Estimates from a network trained on simulations for known or invented materials (not first-principles results):

tetragonal Zr5BiAs2 in I4/mcm
functional: ML-DFT-r2SCAN
interband ε2 at 2 eV: 16.4

rhombohedral Sr2CuMo6PtN5 in R-3m
functional: ML-DFT-r2SCAN
elastic tensor component C12: 131 GPa

Ag3GaSiO5 in P-3m1
functional: ML-DFT-r2SCAN
me* along c: 0.40 mₑ

orthorhombic La2RhIn5 in Cmcm
functional: ML-DFT-r2SCAN
interband ε2 at 1.5 eV: 29.1